Estimated by a model fitted to DFT

Within surrogate r2SCAN+rVV10, P6322 BaAl2O4(0001) on Cmc21 Al4CO4(110) is found to have a work of separation of 1.8 J/m². Ti(0001) with a LiGa(110) overlayer was studied in surrogate r2SCAN+rVV10, where its work of separation equals 2.8 J/m². BAs(111)A with a Ti5Si4(100) overlayer was studied in surrogate r2SCAN+rVV10 (remark: this method failed a lab check: work of separation), where its work of separation equals 2.6 J/m². Within surrogate r2SCAN+rVV10, Fd-3m Fe3O4(100) on Fm-3m Fe3Al(100) is found to have a work of separation of 3.5 J/m². P42/mnm RuO2(110) on Cmc21 WP2(021) was studied in surrogate r2SCAN+rVV10, where its work of separation equals 2 J/m². Within surrogate r2SCAN+rVV10, HoHg(111) with a Ti3InN(111) overlayer is found to have a work of separation of 2.7 J/m². BP(110) with a ThRh3(110) overlayer was studied in surrogate r2SCAN+rVV10 (remark: this method failed a lab check: work of separation), where its work of separation equals 3.7 J/m². Ag(111) on Nb2O5(100) (B-type pentoxide structure) was studied in surrogate r2SCAN+rVV10 (remark: this method failed a lab check: a work of adhesion's change between two substrates), where its work of separation equals 0.7 J/m². Within surrogate r2SCAN+rVV10, Pnma GeSe(100) on R-3m NaLuS2(0001) is found to have a work of separation of 0.3 J/m². Within surrogate r2SCAN+rVV10, Zr2InN(10-10) with a NbAs(001) overlayer is found to have a work of separation of 2 J/m². Within surrogate r2SCAN+rVV10, SrCu2O2(100) with a GaSe(0001) (P63/mmc) overlayer is found to have a work of separation of 0.5 J/m². Within surrogate r2SCAN+rVV10, Pm-3m ThRh3(100) on P21/m ZrTe3(001) is found to have a work of separation of 2.5 J/m².